Estimated by a model fitted to DFT

When orthorhombic PtGe₂ (010)/tetragonal AgGaTe₂ (101) is calculated with ML-r²SCAN+rVV10 (remark: this method failed a lab check: work of separation), the work of separation is 1 J/m².

When I4/mmm Sr4As2O(001) on P-3m1 Sm2O2S(0001) is calculated with ML-r²SCAN+rVV10, the work of separation is 0.6 J/m².

When I-42d MgSiAs2(100) on C2/m SrBi2O4(100) is calculated with ML-r²SCAN+rVV10, the work of separation is 0.6 J/m².

We ran ML-r²SCAN+rVV10 on orthorhombic Cu₂GeTe₃ (010)/tetragonal CoGa₃ (100) and found that its work of separation is 1.3 J/m².